Surrogate-model predictions (not simulated directly):

Y8ScNi8B8N7 [P2]
functional: ML-DFT-r2SCAN
remark: without LO-TO splitting
top optical phonon: 1114 cm-1

Ba3Ge14Pd4O39 [C2]
functional: ML-DFT-r2SCAN
remark: without LO-TO splitting
top optical phonon: 886 cm-1

Ti4Cr3Ag2Si3O24 [P1]
functional: ML-DFT-r2SCAN
remark: without LO-TO splitting
top optical phonon: 1120 cm-1

Na4In3GaO8 [R-3m]
functional: ML-DFT-r2SCAN
remark: without LO-TO splitting
top optical phonon: 555 cm-1

Dy2SiO5 [C2/c]
functional: ML-DFT-r2SCAN
remark: without LO-TO splitting
top optical phonon: 1001 cm-1

GaAsO3 [C2/c]
functional: ML-r2SCAN+U
remark: without LO-TO splitting
top optical phonon: 851 cm-1

Na7SmO6 [R3]
functional: ML-r2SCANh
remark: without LO-TO splitting
top optical phonon: 586 cm-1

W2BiKO8 [P1]
functional: ML-r2SCAN0
remark: without LO-TO splitting
top optical phonon: 1000 cm-1

MoZrPb2O6 [C2]
functional: ML-r2SCAN+U
remark: without LO-TO splitting
top optical phonon: 756 cm-1

Pd2IrLa3 [Cmmm]
functional: ML-DFT-r2SCAN
remark: without LO-TO splitting
top optical phonon: 138 cm-1

RuNd2NaO6 [P21/c]
functional: ML-DFT-r2SCAN
remark: without LO-TO splitting
top optical phonon: 682 cm-1

RbHgH4C12Cl11 [Pnma]
functional: ML-r2SCAN+rVV10
remark: without LO-TO splitting
top optical phonon: 2435 cm-1